# Properties predicted by machine learning

We ran ML-r²SCAN on ZrMoSi (Pnma, orthorhombic) and found that its plasma frequency is 3.05 eV. When V6MnAs (Pm-3) is calculated with ML-r²SCAN, the plasma frequency is 2.66 eV. We ran ML-r²SCAN on SrPd5Bi2 (Immm) and found that its plasma frequency is 3.74 eV. We ran ML-r2SCAN+rVV10 on Ba2LaSnSe5 (Cmc21, orthorhombic) and found that its plasma frequency is 1.83 eV. We ran ML-r²SCAN on HoRu2Si2 (I4/mmm, tetragonal) and found that its plasma frequency is 4.77 eV. We ran ML-r²SCAN on Ba6RhZnAl2 (R3) and found that its plasma frequency is 1.58 eV. We ran ML-r²SCAN on Ta4Nb4Pd2PtAu2 (P4/mbm, tetragonal) and found that its plasma frequency is 3.37 eV. When AlZnGa4Ag4 (R3m, rhombohedral) is calculated with ML-r²SCAN, the plasma frequency is 7.06 eV. We ran ML-r²SCAN on Ga11Mg5 (P2/m, monoclinic) and found that its plasma frequency is 7.13 eV. We ran ML-r²SCAN on La2Rh4GaAs3 (P-6, hexagonal) and found that its plasma frequency is 2.82 eV. We ran ML-r²SCAN on Pd6NiAg5 (Immm, orthorhombic) and found that its plasma frequency is 4.76 eV. We ran ML-r²SCAN on Y3Mn4V2Ga5Rh7 (R-3m, rhombohedral) and found that its plasma frequency is 1.97 eV. We ran ML-r2SCAN+rVV10 on Pt2HgIn3 (Pn-3m) and found that its plasma frequency is 6.25 eV. When In3Ge (Cmcm, orthorhombic) is calculated with ML-r²SCAN, the plasma frequency is 7.46 eV. When Ga3Cu6SnGe4Pt2 (P21/m, monoclinic) is calculated with ML-r²SCAN, the plasma frequency is 5.02 eV. When Rb4Ag33Cl2 (P-3, trigonal) is calculated with ML-r2SCAN+rVV10, the plasma frequency is 4.08 eV.